Estimates, from a fitted model

# ML-estimated bandgap [electronvolts]; ML-estimated characteristic Debye temperature [K]; ML-estimated formation enthalpy [eV per atom]; ML-estimated mean atomic volume [Å³]; ML-estimated high-frequency relative permittivity
Y0.1Bi1.9Te3 0.21 161 -0.23 33.7 33
KS0.6BrO2.4 (R3m) 5.2 186 -1.5 20.6 2.5
Zn0.95Ba0.05Se (F-43m) 2.7 266 -0.9 23.2 5.9
Cs3AlSe3 3.3 126 -1.4 38.6 3.6
HoFe0.1Cr0.9O3 2.7 519 -3.2 10.94 4.7
Ga1.65Ag0.3S2.7 2.9 288 -0.9 21.5 5.4
Cr2NO5 2.1 489 -1.6 11.21 4.5
YbMn2BiO5 2.1 333 -2.3 13.17 5.3
BaSe0.7S0.3 3.4 214 -2.4 34.7 4.7
Ca0.9Sr2.1Hf2O7 5.7 473 -3.6 14.08 3.8
Cs2PbN2Br2O6 3.6 144 -1.0 21.8 2.9
Tl2HgGeSe2S2 1.7 142 -0.36 26.2 8
Sr4SmGe3SbSe13 1.8 212 -1.3 27.7 6.5
NdCdSO 2.6 270 -2.3 19.39 6.1
Cd3As1.9Sb0.1 0.20 185 -0.12 25.6 16
Rb2AgBiBr4.69I1.31 2.1 133 -1.1 36.7 4.8